ML-r²SCAN+U+rVV10 predicts that the ZnNH2Cl(100) surface (Pna21) has an ionisation energy of 6.6 eV. ML-r²SCAN+rVV10 predicts that the Bi2Ca2S5(0001) surface (P-3m1) has an ionisation energy of 6.8 eV. ML-r²SCAN gives the (121) surface of PbNiO2 (Imma) an ionisation energy of 4.6 eV. ML-r²SCAN+D4 predicts that the Mo7TiSe8O8(201) surface (Pnma) has an ionisation energy of 5.1 eV. ML-r²SCAN gives the (331) surface of SiC7 (P-43m) an ionisation energy of 5.5 eV. ML-r²SCAN+rVV10 gives the (101) surface of Cs2Rb4HfTi2O9 (Pnma) an ionisation energy of 3.8 eV. ML-r²SCAN+rVV10 gives the (013) surface of MgSc2S4 (Pnma) an ionisation energy of 6.4 eV. ML-r²SCAN predicts that the (10-11) surface of SrMn2F6 (P-31m) has an ionisation energy of 5.2 eV. ML-r²SCAN gives the In9CsAs8Te2(114) surface (I-4m2) an ionisation energy of 4.7 eV. ML-r²SCAN+rVV10 predicts that the BaSr2GeO6(010) surface (Cmc21) has an ionisation energy of 4.1 eV. ML-r²SCAN gives the (001) surface of CaBe4CN2 (P4/mmm) an ionisation energy of 1.5 eV. ML-r²SCAN+rVV10 predicts that the (010) surface of CuGaS2 (Pca21) has an ionisation energy of 5.4 eV. ML-r²SCAN+rVV10 gives the LaO3(100) surface (Aea2) an ionisation energy of 4.9 eV. ML-r²SCAN predicts that the MgSrB2O5(010) surface (Pbca) has an ionisation energy of 5.9 eV. ML-r²SCAN gives the Sr3KSbO6(11-20) surface (R-3c) an ionisation energy of 3.7 eV. ML-r²SCAN gives the Al6AsSb5(010) surface (C222) an ionisation energy of 5.1 eV. ML-r²SCAN+rVV10 gives the BaLi4I6(130) surface (Cmcm) an ionisation energy of 6.1 eV. ML-r²SCAN predicts that the C19H18O(20-1) surface (C2) has an ionisation energy of 5.1 eV. ML-r²SCAN+rVV10 gives the Sm2TeSe2(100) surface (Pnma) (remark: 4f levels left out) an ionisation energy of 5.6 eV. ML-r²SCAN+rVV10 gives the Bi2Ag3Rb3(0001) surface (R-3m) an ionisation energy of 2.9 eV. ML-r²SCAN+rVV10 gives the SrCs2Br4(001) surface (Pnma) an ionisation energy of 6.2 eV. ML-r²SCAN predicts that the AlMnY3S7(11-20) surface (P63) has an ionisation energy of 4.3 eV. ML-r²SCAN predicts that the InF3(110) surface (Pm-3m) has an ionisation energy of 9.9 eV. ML-r²SCAN gives the (01-12) surface of Sn3PbO4 (R32) an ionisation energy of 5.0 eV.